Estimated by a model fitted to DFT

Compound	Theory	Remark	Result
Fe (110) on top of anatase-structured TiO2 (001)	ML-estimated r2SCAN+rVV10	this method failed a lab check: a work of adhesion's change between two substrates	work of separation (WoS) 1.93 J/m^2
Cmcm FeAl6(001) on Pmn21 Ag3PS4(010)	ML-estimated r2SCAN+rVV10	this method failed a lab check: work of separation	work of interfacial separation 1.67 J/m^2
cubic YN (100)/orthorhombic Ca2GeO4 (100) stack	ML-estimated r2SCAN+rVV10	-	work of interfacial separation 1.04 J/m^2
Re (0001) on top of BaO-terminated BaTiO3 (001)	ML-estimated r2SCAN+rVV10	this method failed a lab check: a work of adhesion's change between two substrates	work of separation (WoS) 0.77 J/m^2